Rough figures, taken from calculations and perturbed at random

diamond cubic Si [Fd-3m], In on Si's site next to interstitial Ni by approximate HSE06 → association energy (energy released on pairing) for n-type limit, EF = Ec 0.29 eV
rutile SnO2, zinc–gallium complex (Zn_Sn–Ga_Sn) by approximate HSE06 (remark: the host may rearrange around Ga_Sn–Zn_Sn(0); the host may rearrange around Ga_Sn–Zn_Sn(-1)) → ε(0/-) − Ev 0.95 eV
C [Fd-3m], N migration by the vacancy mechanism, diamond-cubic, on C's site, paired with a vacancy of C, charge -1, unpaired electrons: 2 by approximate HSE06 (remark: If the spin changes on the way, to 0 unpaired electrons, the barrier in r2SCAN could be as low as 5.76 eV; If the spin changes on the way, to 0 unpaired electrons, the barrier in HSE06 could be as low as 6.05 eV, or lower if opposite spins part) → 3D migration energy barrier Em 6.41 eV
rutile GeO2 [P42/mnm], Au_i diffusion, charge state +1 by approximate r2SCAN → Em along [0 0 1] 0.53 eV
monoclinic HfO2 [P21/c], Ca on Hf's site next to W on Hf's site by approximate HSE06 (remark: the host may rearrange around Ca_Hf(0)) → association energy (energy released on pairing) for neutral pair from neutral constituents 4.81 eV
wurtzite GaN [P63mc], Ge on Ga's site next to interstitial F by approximate HSE06 → ε(2+/0) − Ev -0.06 eV
bixbyite In2O3 [Ia-3], Cl_i diffusion, charge state -1 by approximate r2SCAN → 3D migration energy barrier Em 1.59 eV
zinc-blende AlAs [F-43m], C_i diffusion, charge state -2 by approximate r2SCAN → 3D migration energy barrier Em 0.83 eV